{"formula": "Sn₂Ge₂Se₄S", "sg": "Cmmm", "xc": "ML-DFT-r2SCAN", "CIELAB lightness": 77.5}
{"formula": "Sc₃Mg₄Ge₄", "sg": "Immm", "xc": "ML-DFT-r2SCAN", "CIELAB lightness": 75.7}
{"formula": "InPt₃Au", "sg": "Pnma", "xc": "ML-DFT-r2SCAN", "CIELAB lightness": 82.4}
{"formula": "CaCoC", "sg": "P2₁/c", "xc": "ML-DFT-r2SCAN", "CIELAB lightness": 73.3}
{"formula": "Hf4Ni5As2P2", "sg": "P-31m", "xc": "ML-DFT-r2SCAN", "CIELAB lightness": 72.7}
{"formula": "La₅Ir₂Au₂", "sg": "Cmce", "xc": "ML-DFT-r2SCAN", "CIELAB lightness": 76.8}
{"formula": "Ag₅Au₃Si₂", "sg": "Imma", "xc": "ML-DFT-r2SCAN", "CIELAB lightness": 84.8}
{"formula": "LaAgSn₂", "sg": "P4/mmm", "xc": "ML-DFT-r2SCAN", "CIELAB lightness": 84.1}
{"formula": "SrAuZnAl2", "sg": "P4/nmm", "xc": "ML-DFT-r2SCAN", "CIELAB lightness": 82.9}
{"formula": "Ge₅As₄Se", "sg": "C2/m", "xc": "ML-DFT-r2SCAN", "CIELAB lightness": 83.0}
{"formula": "KHfTa₂N₄", "sg": "P3̄m1", "xc": "ML-DFT-r2SCAN", "CIELAB lightness": 68.5}
{"formula": "Ca₈Au₂Sn", "sg": "C2/m", "xc": "ML-DFT-r2SCAN", "CIELAB lightness": 79.6}
{"formula": "VW₂", "sg": "Fmmm", "xc": "ML-DFT-r2SCAN", "CIELAB lightness": 79.3}
{"formula": "Y₃CSe₂", "sg": "C2/m", "xc": "ML-DFT-r2SCAN", "CIELAB lightness": 57.6}
{"formula": "Eu₆CoGe₂Pt₆", "sg": "P3̄", "xc": "ML-DFT-r2SCAN", "CIELAB lightness": 74.9}
{"formula": "Ca₂ScAlNi₄Ir₈", "sg": "Amm2", "xc": "ML-DFT-r2SCAN", "CIELAB lightness": 83.5}